Estimated by a model fitted to DFT

formula  theory  remark  work of separation [J/m²]
Nb₅Se₄(100) [I4/m] grown on Pd₂Si(101̄0) [P6̄2m]  ML-r2SCAN+rVV10  -  1.1
Cu₂ZnSiTe₄(001) [I4̄2m] grown on Cu₂CdSiTe₄(001) [I4̄2m]  ML-r2SCAN+rVV10  -  0.58
P-3m1 Ta2C(0001) on I4/mmm WSi2(101)  ML-r2SCAN+rVV10  -  4.71
Fm-3m Cu(110) on Pm-3m Po(100)  ML-r2SCAN+rVV10  -  1.58
Au(100) [Fm3̄m] grown on BaMg₂Sb₂(0001) [P3̄m1]  ML-r2SCAN+rVV10  this method failed a lab check: work of separation  1.53
CuSe₂(001) [Pnnm] grown on V₅Si₃(110) [I4/mcm]  ML-r2SCAN+rVV10  -  3.53
MgAu(110) [Pm3̄m] grown on BiAlO₃(112̄0) [R3c]  ML-r2SCAN+rVV10  this method failed a lab check: work of separation  1.48
TaAs(001) [I4₁md] grown on Sr₂TiO₄(001) [I4/mmm]  ML-r2SCAN+rVV10  this method failed a lab check: work of separation  1.42